# Neural-network predictions

Task: estimate the ML-r2SCAN result for TiZnGa [#47].
Answer: crystal binding energy relative to isolated atoms 3.4 eV atom⁻¹

Task: estimate the ML-r2SCAN result for Ba<sub>2</sub>ScCu<sub>2</sub>InO<sub>7</sub> [#123].
Answer: mean-field ordering temperature 405 K